Sr2As3O9I [P-3]; ML-r2SCAN shifted to the HSE06 gap+SOC; direct absorption at 589 nm: 0 per μm
Be3MgTe2O2 [C2/c]; ML-r2SCAN+rVV10; vibrational free energy (50 K): 70 meV/atom
PtIr3Ga2AlTi2 [P-62m]; ML-r2SCAN; lowest plasma frequency: 1.9 eV
Ga2Ni4P3C3 [C2221]; ML-r2SCAN; rms Fermi velocity: 3.7 ×10⁵ m/s
AlAgTeO [I212121]; ML-r2SCAN+rVV10 and r2SCAN; hole Frohlich coupling: 1.1
Nd2GeO5 [Pnma]; ML-r2SCAN; hole Frohlich coupling: 5
C16H16N2O4 [P1]; ML-r2SCAN; r2SCAN gap without the coupling: 2.9 eV
Ca5As3S12F [P-1]; ML-r2SCAN shifted to the HSE06 gap; birefringence at 589 nm: 0.08
Cu2Zn3AlCaSi [C2/m]; ML-r2SCAN; least unscreened plasma energy over polarisations: 4.3 eV
PtNaKF6 [P21/m], at 300 K; ML-r2SCAN; median lifetime (heat carriers): 3.4 ps
AuSr2Zn4 [C2/m]; ML-r2SCAN; elastic constant (C12): 34 GPa
WMoZn2Ca4O12 [P21/c]; ML-r2SCAN+SOC; valence spin splitting coefficient α: 0.000 eV Å
Pd2LaBa2O7 [I4/mmm]; ML-r2SCAN+U; elastic constant (C66): 72 GPa
KCs2BP2 [C2/c]; ML-r2SCAN+rVV10 shifted to the HSE06 gap; predicted onset above band gap: 0.30 eV
AlBiSe3 [Cmc21]; ML-r2SCAN+rVV10 shifted to the HSE06 gap; direct absorption at 589 nm: 0 per μm
Al4MoSi3 [P-1]; ML-r2SCAN; largest atomic moment: 0.28 μB
Nb5Au2Cd [I4/mcm]; ML-r2SCAN; interband ε2 (1.25 eV): 40
RhCoSe4 [P21/c]; ML-r2SCAN; cohesive energy: 3.8 eV/atom
Dy3Mg11 [Immm]; ML-r2SCAN; highest plasma frequency: 3.7 eV
Na3KO2 [Pnma]; ML-r2SCAN shifted to the HSE06 gap; Abbe number: 17
YTaO4 (yttrium tantalate) [P2/c], F replacing O; ML-r2SCAN with HSE06 band edges (remark: further charges may be stable); transition level below conduction band (0/-1): 0.6 eV
Pd5BaSi2 [Immm]; ML-r2SCAN; interband ε2 (3 eV): 9
AlAg2Y [Fm-3m]; ML-r2SCAN; interband ε2 (1.5 eV): 21
Rh2Ag2Ga2Ta3Sc [P-3m1]; ML-r2SCAN; states at Fermi level with spin-orbit coupling: 0.38 per eV per atom